Machine-learning estimates for materials that may not exist

According to ML-r2SCAN+rVV10 with HSE06 band edges, the TiAl (101)–NaCl (110) interface has a Schottky barrier height for electrons of 1.7 eV.
At the ML-r2SCAN+rVV10 with HSE06 band edges level, Au(001) on CaMoO4(001) (scheelite structure) shows a Schottky barrier height for electrons of 1.0 eV.
According to ML-r2SCAN+rVV10 with HSE06 band edges, the W (110)–ThO2 (110) interface has a Schottky barrier height for electrons of 2.2 eV.
According to ML-r2SCAN+rVV10 with HSE06 band edges, the Cr (110)–TeO2 (101) interface has a Schottky barrier height for electrons of 1.6 eV.
At the ML-r2SCAN+rVV10 with HSE06 band edges level, Ni(111) on CaCO3(10−14) (calcite structure) shows a Schottky barrier height for electrons of 3.7 eV.
According to ML-r2SCAN+rVV10 with HSE06 band edges, the TiN (001)–Ta2O5 (100) interface has a Schottky barrier height for electrons of 0.5 eV.
At the ML-r2SCAN+rVV10 with HSE06 band edges level, the TiAl (101)–SrMoO4 (001) interface shows a Schottky barrier height for electrons of 0.6 eV.
At the ML-r2SCAN+rVV10 with HSE06 band edges level, Pt(001) on YAlO3(001) (orthorhombic perovskite structure) shows a Schottky barrier height for electrons of 4.2 eV.
At the ML-r2SCAN+rVV10 with HSE06 band edges level, the CuAu (101)–Nb2O5 (111) interface shows a Schottky barrier height for electrons of 0.7 eV.
At the ML-r2SCAN+rVV10 with HSE06 band edges level, the Ga (010)–La-terminated La2SiO5 (010) interface shows a Schottky barrier height for electrons of 2.3 eV.
According to ML-r2SCAN+rVV10 with HSE06 band edges, the Ta (110)–La2O3 (0001) interface has a Schottky barrier height for electrons of 1.1 eV.
According to ML-r2SCAN+rVV10 with HSE06 band edges, the Zn (0001)–CaF2 (111) interface has a Schottky barrier height for electrons of 3.7 eV.